Ba0.5Ca0.5GeO3/K0.5Ag0.5SbO3 heterojunction, coherently strained to (001)-oriented BaTiO3 by an ML model of a dielectric-dependent hybrid + SOC (remark: this method failed a lab check) -> conduction band offset of K0.5Ag0.5SbO3 with respect to Ba0.5Ca0.5GeO3 -0.56 eV